Machine-learning estimates, not calculations

formula & theory & remark & result \\
\hline
P6/mmm CoSn(20-21) on P63/mmc Ta3AlC2(0001) & ML-r²SCAN+rVV10 & - & ideal work of separation (W_sep) 4 J/m2 \\
Mo2N(100) deposited on Na2PtO2(001) & ML-r²SCAN+rVV10 & this method failed a lab check: work of separation & ideal work of separation (W_sep) 0.8 J/m2 \\
Ta2GaC(0001) deposited on Mo2C(010) & ML-r²SCAN+rVV10 & - & ideal work of separation (W_sep) 5.3 J/m2 \\
HfB2(0001) deposited on ZrB12(100) & ML-r²SCAN+rVV10 & - & ideal work of separation (W_sep) 5.4 J/m2 \\
Ti(0001) deposited on V6C5(0001) & ML-r²SCAN+rVV10 & - & ideal work of separation (W_sep) 6.5 J/m2 \\
Fm-3m Ag(100) on Pm-3m ScRh3(100) & ML-r²SCAN+rVV10 & - & ideal work of separation (W_sep) 3 J/m2 \\
I4/mmm Pt2Si(101) on P-3m1 CaCd2Sb2(0001) & ML-r²SCAN+rVV10 & this method failed a lab check: work of separation & ideal work of separation (W_sep) 1.5 J/m2 \\
P-3m1 Ni2In3(0001) on P63/m Si3N4(10-10) & ML-r²SCAN+rVV10 & this method failed a lab check: work of separation & ideal work of separation (W_sep) 2 J/m2 \\
Fd-3m LuIr2(110) on Ia-3 Dy2O3(110) & ML-r²SCAN+rVV10 & this method failed a lab check: work of separation & ideal work of separation (W_sep) 2 J/m2 \\
CuScO2(11-20) deposited on Ba2ZnO3(001) & ML-r²SCAN+rVV10 & - & ideal work of separation (W_sep) 1.5 J/m2 \\
LaS(100) deposited on PtSi(011) & ML-r²SCAN+rVV10 & - & ideal work of separation (W_sep) 2 J/m2 \\
WSi2(001) deposited on AuZn(110) & ML-r²SCAN+rVV10 & - & ideal work of separation (W_sep) 2.4 J/m2 \\
Nb5B6(010) deposited on NaScO2(0001) & ML-r²SCAN+rVV10 & this method failed a lab check: work of separation & ideal work of separation (W_sep) 0.5 J/m2 \\
Cmcm Sr2Ta2O7(010) on C2/m Ga2O3(100) & ML-r²SCAN+rVV10 & - & ideal work of separation (W_sep) 0.8 J/m2 \\
IrGe(011) deposited on Zn(0001) & ML-r²SCAN+rVV10 & - & ideal work of separation (W_sep) 1.9 J/m2 \\
BaMoO3(111) deposited on SrTl(110) & ML-r²SCAN+rVV10 & - & ideal work of separation (W_sep) 1.5 J/m2 \\
Fm-3m Pt(111) on R-3m CaCN2(01-12) & ML-r²SCAN+rVV10 & this method failed a lab check: work of separation & ideal work of separation (W_sep) 1 J/m2 \\
Pd2Si(0001) deposited on Tm2O2S(0001) & ML-r²SCAN+rVV10 & this method failed a lab check: work of separation & ideal work of separation (W_sep) 1.7 J/m2 \\
monoclinic MoO2(010) deposited on RbCl(100) & ML-r²SCAN+rVV10 & this method failed a lab check: work of separation & ideal work of separation (W_sep) 0.3 J/m2 \\
TaB(001) deposited on Cu2GeTe3(010) & ML-r²SCAN+rVV10 & - & ideal work of separation (W_sep) 2.2 J/m2 \\
Rh(100) deposited on Ti8C5(01-12) & ML-r²SCAN+rVV10 & - & ideal work of separation (W_sep) 4.8 J/m2 \\
Sr3As4(110) deposited on LaCuO2(01-12) & ML-r²SCAN+rVV10 & - & ideal work of separation (W_sep) 0.8 J/m2 \\
cubic CuI(100) deposited on InAs(110) & ML-r²SCAN+rVV10 & - & ideal work of separation (W_sep) 0.4 J/m2 \\
Zn(0001) on Sn-ended Ti2SnC(0001) (211 MAX structure) & ML-r²SCAN+rVV10 & this method has passed no lab check, and failed one on pairs that react & separation work 1.1 J/m2 \\